Estimates from a network trained on simulations for known or invented materials (not simulated directly).

With ML-r2SCAN+rVV10, we obtain for WB(001) grown on Sc2Te3(001) (remark: this method failed a lab check) an interfacial work of separation of 1.18 J/m². Calculations on intermetallic Hf2ZrNi9 (#166) with ML-DFT (r2SCAN) yield a predicted band gap of 0.00 eV. With ML-r2SCAN+U, we obtain for the zinc titanium oxide Zn2Ti3O8 (#212) a mh* of 4.5 m_0. With ML-DFT (r2SCAN), we obtain for W2In4S5O5 (#5) a mh* of 1.89 m_0. With ML-r2SCAN+rVV10, we obtain for the (110) surface of AcGd3Ag4 (P42) an E_surf of 1.10 J/m². Calculations on BiV2H3OF13 (#148) with ML-r2SCAN+U+rVV10 yield a rigidity modulus of 15.4 GPa. Calculations on a (10-1) slab of Li2O2·8H2O (#15) (from the bulk band edges) with ML-r2SCAN+rVV10 yield an ionisation energy of 5.34 eV. With ML-DFT (r2SCAN), we obtain for barium in silver at 700 K a free energy of solute segregation to grain boundaries of -1.33 eV. With ML-hybrid DFT (HSE06), we obtain for a (223) slab of NbTi3Sc4BiO16 (#2) (from the bulk band edges) an ionisation energy of 7.24 eV. Calculations on a missing gold atom in AuHfLa3Se5S2 (#115) with ML-hybrid DFT (HSE06) (remark: further charges may be stable) yield a (0/−) CTL above the VBM of 0.08 eV. With ML-r2SCAN+rVV10 with HSE06 band edges, we obtain for the Sn(101)/ML PdS2 contact (remark: this method failed a lab check) an n-type Schottky barrier of 0.49 eV. Calculations on the Re(10-10)/ML TiS3 contact with ML-r2SCAN+rVV10 yield a work per unit area to rigidly separate the interface of 5.09 J/m². Calculations on a-Hf–La–Zr–O–N (21.3 at.% Hf, 15.4 at.% La, 5 at.% Zr, 23.3 at.% O and 35 at.% N) with ML-r2SCAN with HSE06's shift (remark: a learned potential made the glass; this method failed a lab check) yield a predicted Eg (Tauc) of 2.96 eV. Calculations on the AlP0.0625As0.9375/Al0.25Ga0.75As0.8125Sb0.1875 heterojunction, pseudomorphic on GaAs(001) with ML-HSE06 + spin-orbit coupling (remark: this method failed a lab check) yield a conduction band discontinuity ΔEc (positive if higher in the second layer) of 0.17 eV. Calculations on the niobium cobalt fluoride NbCoF (#189) with ML-DFT (r2SCAN) yield a bulk modulus of 128 GPa. Calculations on the ZrO2–AgPt interface, interfacial oxygen 4.5 nm⁻² with ML-DFT (r2SCAN) (remark: a learned potential made the glass; this method failed a lab check) yield an effective workfunction Φ_eff of 5.70 eV. Calculations on the Mg(10-10)/ML SnSe contact with ML-r2SCAN+rVV10 with HSE06 band edges (remark: this method failed a lab check) yield an n-type Schottky barrier of 0.37 eV. Calculations on the Td-WTe2/ML antimonene contact with ML-r2SCAN+rVV10 with HSE06 band edges (remark: this method failed a lab check) yield an n-type Schottky barrier of 1.32 eV. Calculations on intermetallic MnV26Ir8Rh6 (#11) with ML-DFT (r2SCAN) yield a rigidity modulus of 116 GPa. Calculations on the (001) surface of Ra2WO5 (Pnma) with an ML model of the study of adsorption in HSE06 (starting from r2SCAN's structures) yield a HSE06-calculated oxygen adsorption energy ΔE_O of 3.07 eV. With ML-r2SCAN+rVV10, we obtain for the In(101)/ML PdSe2 contact a work per unit area to rigidly separate the interface of 0.63 J/m². Calculations on FrSmO2 (P63/mmc) with ML-DFT (r2SCAN) (remark: without LO-TO splitting) yield a highest optical phonon frequency at Γ of 466 1/cm. Calculations on the Ti3C2Cl2/ML MoSSe (Se side down) contact with ML-r2SCAN+rVV10 yield a work per unit area to rigidly separate the interface of 0.29 J/m². With ML-r2SCAN+rVV10, we obtain for the sodium copper rhenium chloride NaCuReCl6 (#4) a conduction-band effective mass of 7.2 m_0. With ML-DFT (r2SCAN), we obtain for a (001) slab of HfVAs4Ir4 (#62) an E_surf of 1.15 J/m². Calculations on CuScP2Se6 (C2/c) with ML-r2SCAN+rVV10 (remark: without LO-TO splitting) yield a highest optical phonon frequency at Γ of 470 1/cm. Calculations on the MgS/AlP heterojunction, pseudomorphic on CdSe0.75Te0.25(001) with ML-HSE06 + spin-orbit coupling (remark: this method failed a lab check) yield a valence band discontinuity ΔEv (positive if higher in the first layer) of -1.63 eV. Calculations on Lu2Ti2O7(110) on a SnTe(100) substrate with ML-r2SCAN+rVV10 with HSE06 band edges yield a valence band discontinuity ΔEv (positive if higher in the film) of -3.90 eV. Calculations on GaGeTe(0001) on a Ba2ZnN2(101) substrate, fit 4 with ML-r2SCAN+rVV10 with HSE06 band edges yield a valence band discontinuity ΔEv (positive if higher in the film) of -0.31 eV. Calculations on the β-In0.5Al0.5GaO3/β-Ga1.25Al0.75O3 heterojunction, pseudomorphic on β-Ga2O3(001) with an ML model of a dielectric-dependent hybrid + spin-orbit coupling (remark: this method failed a lab check) yield a conduction band discontinuity ΔEc (positive if higher in the second layer) of 0.66 eV. With ML-r2SCAN+rVV10 with HSE06 band edges, we obtain for CaO(110) with a CuZn(110) overlayer an n-type Schottky barrier of 2.11 eV. With ML-r2SCAN+rVV10, we obtain for ZnSe(100) grown on Cu2WS4(001) (remark: this method failed a lab check) an interfacial work of separation of 0.37 J/m².